* BaZn(SeO3)2 (space group P21/c): ML-HSE06 hybrid DFT predicted band gap 5.67 eV